# Predictions of a model fitted to DFT (not calculations)

When B7H6N4O (P-1) is calculated with ML-r2SCAN+SOC, the CB spin splitting is 0.0 meV. When orthorhombic Cu₅YSi₃ (Cmcm) is calculated with ML-DFT (r2SCAN), the total magnetic moment per atom is 0.000 μB per atom.